{"compound": "Ca2InAlSe5", "space_group": "Cmc21", "method": "ML-r2SCAN+rVV10 shifted to the HSE06 gap", "onset of direct absorption at 10 per μm [eV]": 3.22}
{"compound": "TlSmBi2S6", "space_group": "P21", "method": "ML-r2SCAN+rVV10 shifted to the HSE06 gap", "onset of direct absorption at 10 per μm [eV]": 2.39}
{"compound": "CeCuP2Se6", "space_group": "P21/c", "method": "ML-r2SCAN+rVV10 shifted to the HSE06 gap", "onset of direct absorption at 10 per μm [eV]": 3.48}
{"compound": "AgMn2InTe4", "space_group": "P-1", "method": "ML-r2SCAN shifted to the HSE06 gap", "onset of direct absorption at 10 per μm [eV]": 2.46}